Learned estimates of DFT results for real and hypothetical materials.

formula	space group	case	theory	remark	result
Ra6Be6Zn3As10	C2	-	ML-r²SCAN+rVV10	-	electron band mass 0.59 m0
Nb2MnSr3O9	P-3m1	nitrogen on the oxygen site (N_O)	ML-hybrid DFT (HSE06)	further charges may be stable	ε(0/+) − E_v 0.52 eV
C4H6AgN3	Pna2_1	europium on the hydrogen site (Eu_H)	ML-r²SCAN with HSE06 band edges	further charges may be stable	ε(0/+) − E_v 2.16 eV
LaSr2SbH2O7	P-1	-	ML-DFT (r2SCAN)	-	ΔE_f -2.44 eV atom⁻¹
Fm-3m NbN(100) on I-42d AgAlSe2(101)	-	-	ML-r²SCAN+rVV10 with HSE06 band edges	this method failed a lab check	Schottky barrier to the conduction band 0.69 eV
P6_3/mmc Ti(10-10) on Pnma BiF3(010)	-	-	ML-r²SCAN+rVV10 with HSE06 band edges	this method failed a lab check	Schottky barrier to the conduction band 1.60 eV
Cd(0001) on SiO2(0001) (quartz structure)	-	-	ML-r²SCAN+rVV10 with HSE06 band edges	-	Schottky barrier to the conduction band 1.91 eV
crystalline Ni3Tc in contact with HfO2, with 7 O/nm² at the interface	-	-	ML-DFT (r2SCAN)	a learned potential made the glass; this method failed a lab check	effective work function 5.48 eV